Estimated by a model fitted to DFT

ML-r2SCAN predicts that Mg in interstitial configuration in charge state 0 in SiC (4H) has a migration energy of 1.99 eV.
estimated r2SCAN predicts that I_int [+3] in ZnTe (F-43m) (zinc-blende) has an activation energy for migration of 1.18 eV.
ML-HSE06 predicts that a complex of a N atom occupying an O site and Sc substituting for Hf in polar orthorhombic HfO2 (Pca21) (remark: shallow levels aren't counted) has a transition level below conduction band (+1/0) of 4.02 eV.
surrogate r2SCAN gives interstitial Sb in charge state +1 in wurtzite AlN a migration energy of 1.19 eV.
ML-estimated HSE06 predicts that Li substituting for Sn next to interstitial Mn in rutile SnO2 (remark: shallow levels aren't counted) has a depth of the +2/+1 level below the CBM of 1.62 eV.
surrogate r2SCAN gives interstitial Sb atoms carrying total charge +3 in SnO (P4/nmm) (tetragonal) an activation energy for migration of 1.09 eV.
ML-predicted HSE06 predicts that Al on Ga's site next to Sc on Zn's site in InGaZnO4 (P2/m) (an ordered alloy) has a pair binding energy for a Fermi level at the valence band's top of 0.04 eV.
ML-HSE06 predicts that Cu occupying one In site immediately neighbouring substitutional Zn on the In site in bixbyite In2O3 (Ia-3) has a binding energy (positive if they attract) (Cu_In(-2) + Zn_In(-1) → Cu_In–Zn_In(-3)) of -0.68 eV.